Estimates, from a fitted model

# ML-estimated heat conductivity [W/(m K)]; ML-estimated heat of formation [eV/atom]; ML-estimated characteristic Debye temperature [kelvins]; ML-estimated volume per atom [Å³]; ML-estimated bulk modulus B [gigapascals]
CeGd12Fe4 is 2.51 -0.10 180 27 41.1
CsCd2Cl5 is 0.69 -1.6 160 29 17.8
Tl3AsTe0.6S2.4 is 0.321 -0.32 120 28 21.9
BaGeTe3 is 0.58 -0.9 150 35 23.9
Ho2Mg3Si3O12 is 3.65 -3.4 590 11.2 140
K3Bi2I6Cl3 is 0.276 -1.1 130 39 14.2
Ho2Pt2O7 is 5.8 -2.2 400 11.9 218
Zr0.84Ti0.16CrSb is 2.95 -0.50 340 18.5 113
Cs0.06Rb0.94LuW2O8 is 2.58 -2.7 290 13.4 103
Na2SrB2F10 is 2.12 -3.4 320 12.5 34.2
CuIr2O5 is 8.4 -0.79 340 10.9 201
Al0.38In0.62As is 5.9 -0.41 280 26 67
Ba0.25Co0.75F2 is 1.82 -2.8 360 13.2 69
RbLaCS4 is 1.02 -1.3 200 26 22.7
NdTiSeO is 3.10 -2.4 300 17.8 93
In0.95Gd0.05O (P63/mmc) is 5.6 -1.7 310 16.1 110
Pr4Hf3O12 is 2.51 -3.9 430 13.9 165
Ba3CuW2O9 is 2.01 -2.7 310 13.8 114
NaRb2Mn4InI14 is 0.51 -1.0 110 40 12.4
Al3AgTe5 is 1.43 -0.54 200 30 38.3
BaGeAs2 is 2.42 -0.68 210 28 44.7
BeTe0.75Se0.25 is 26.7 -0.59 360 21 71
Rb2Zn3S4 is 1.40 -1.2 250 24 33.9
HSbO2 is 2.35 -1.2 240 13.6 26.8